Machine-learning estimates, not calculations

| formula | space group | system | method | result |
|---|---|---|---|---|
| alpha-Al2O3 | R-3c | Nb atom occupying an Al site paired with an O vacancy | estimated HSE06 | complex binding energy with E_F at the valence band's top -1.55 eV |
| c-Si | - | Br on Si's site next to interstitial C | estimated HSE06 | binding energy (positive if they attract) (Br_Si(0) + C_i(-1) → Br_Si–C_i(-1)) 2.1 eV |